Properties predicted by machine learning for known or invented materials.

ML-r2SCAN+D4 predicts that the (0001) surface plane of Y2Se3 (yttrium sesquiselenide) (R-3m, No. 166) has a valence band maximum below the vacuum level of 6.98 eV.
ML-r²SCAN predicts that the Zr4GeGa (210) surface (P4/mcc, No. 124) has a surface formation energy of 1.99 J m⁻².
ML-r²SCAN gives W3I7 (tungsten iodide) (C2/c, No. 15) a clamped-ion dielectric permittivity ε(∞) of 5.83.
an ML model of a dielectric-dependent hybrid + spin-orbit coupling gives the interface of KTa0.25Nb0.75O3 with KNbO3, strained to Ba0.5Sr0.5Hf0.75Ti0.25O3 (001) (remark: this method failed a lab check) a valence-band offset (KTa0.25Nb0.75O3 minus KNbO3) of -0.04 eV.
an ML model of a dielectric-dependent hybrid + spin-orbit coupling gives NaTa0.75Nb0.25O3/LaGaO3 on GdScO3(001) (remark: this method failed a lab check) a valence-band offset (NaTa0.75Nb0.25O3 minus LaGaO3) of -0.01 eV.
ML-r2SCAN+rVV10 with HSE06 band edges gives hexagonal TiB2 (10-12) on a tetragonal Si3Ge (210) [diamond structure (310)] substrate (remark: this method failed a lab check) a Schottky barrier height for electrons of 0.43 eV.
ML-r²SCAN gives Na7Cu3As2 (sodium copper arsenide) (P-3m1, No. 164) a predicted VBM–CBM gap of 0.00 eV.
ML-r2SCAN+U predicts that the (110) surface plane of La2CoThO6 (lanthanum cobalt thorium oxide) (Fm-3m, No. 225) has a surface formation energy of 1.01 J m⁻².
ML-r2SCAN+rVV10 gives the (01-11) surface of RbY2AsS2 (P-3m1) (from the bulk band edges) a valence band maximum below the vacuum level of 3.88 eV.
ML-r²SCAN predicts that amorphous As24Zn27S49 (remark: a learned potential made the glass) has a static relative permittivity of 11.2.
ML-r2SCAN+rVV10 gives melt-quenched amorphous 64.1ZrO2-25.4HfO2-10.5Nb2O5 (mol%) (remark: a learned potential made the glass) a formation energy of -3.51 eV/atom.
ML-r2SCAN+rVV10 with HSE06 band edges predicts that monolayer SnSe2 on Ti2CCl2 (remark: this method failed a lab check) has a Schottky barrier height for electrons of 0.20 eV.
ML-r2SCAN+rVV10 predicts that BaCaTe4 (P4/nbm) (remark: without LO-TO splitting) has a maximum zone-center phonon frequency (no LO-TO splitting) of 205 cm⁻¹.
ML-r2SCAN+rVV10 predicts that melt-quenched amorphous La0.48Al0.3Sr0.22O1.081N0.206 (remark: a learned potential made the glass) has a formation energy of -3.07 eV/atom.
ML-r2SCAN+rVV10 gives the interface between AgMg (110) and WO3 (001) (remark: this method failed a lab check) an interfacial cleavage energy of 1.56 J m⁻².
an ML model of a dielectric-dependent hybrid + spin-orbit coupling gives the interface of Sr0.5Pb0.5HfO3 with PbHfO3, strained to PbZr0.25Sn0.75O3 (001) (remark: this method failed a lab check) a conduction-band offset (PbHfO3 minus Sr0.5Pb0.5HfO3) of -0.82 eV.
an ML model of the study of adsorption in HSE06+D4 (starting from r2SCAN's structures) predicts that the (001) surface of FeCo2B (Pnma) has an energy change on hydrogen adsorption using the HSE06 hybrid functional with Grimme's D4 dispersion of -0.83 eV.
ML-r²SCAN gives La3Y2Ga2SiGe4 (Cmcm) a shear modulus of 47.5 GPa.
ML-r²SCAN gives melt-quenched amorphous 86.2ZnO-10.5K2O-3.3SnO2 (mol%) (remark: a learned potential made the glass) a static relative permittivity of 11.1.
ML-HSE gives LaCoB4 (Pbam) a predicted VBM–CBM gap of 0.00 eV.
ML-HSE predicts that NaMn(CO3)2 (P-1) has a predicted VBM–CBM gap of 3.04 eV.
ML-HSE predicts that the (010) surface plane of VAsO5 (vanadyl arsenate) (C2, No. 5) (from the bulk band edges) has a valence band maximum below the vacuum level of 10.05 eV.
ML-r2SCAN with HSE06 band edges predicts that N replacing O (N_O) in YBiO3 (yttrium bismuth oxide) (R3c, No. 161) (remark: further charges may be stable) has an acceptor ionization energy (-/0) of 1.51 eV.
ML-r²SCAN predicts that BaLaGa3O7 (barium lanthanum gallium oxide) (Cmm2, No. 35) has a shear modulus of 43.7 GPa.
ML-r2SCAN with HSE06 band edges gives Al on Mg's site in MgSiAsP (Cc) (in the growth that favours it most) (remark: further charges may be stable) an energy of defect formation with the Fermi level at the gap centre of 0.33 eV.
ML-r²SCAN gives a neutral N vacancy in SrY2CrN4 (Cmcm) (N-rich) a defect formation enthalpy ΔH_f of 2.71 eV.
ML-r2SCAN+D3 predicts that melt-quenched amorphous Sn23Sb19S25Se33 (remark: a learned potential made the glass) has a formation energy of -0.26 eV/atom.
ML-HSE gives YLu4Co3C6 (P63/mmc) (remark: without LO-TO splitting) a maximum zone-center phonon frequency (no LO-TO splitting) of 1035 cm⁻¹.
an ML model of the study of a defect (r2SCAN, against HSE06's band edges) gives Be replacing B (Be_B) in AgHg2BS4 (Pmn2_1, No. 31) (remark: further charges may be stable) a defect formation enthalpy at mid-gap E_F under the growth conditions most favourable to the defect of 0.50 eV.
ML-r²SCAN predicts that a film of ZrBi on BP (110) has an interface energy of 0.93 J m⁻².
ML-r2SCAN+rVV10 gives the (100) surface of SrIrF6 (P-1) a surface formation energy of 0.43 J m⁻².
ML-r²SCAN gives the (112) surface plane of Cs8KRb3S6 (cesium potassium rubidium sulfide) (Pmmm, No. 47) a valence band maximum below the vacuum level of 2.36 eV.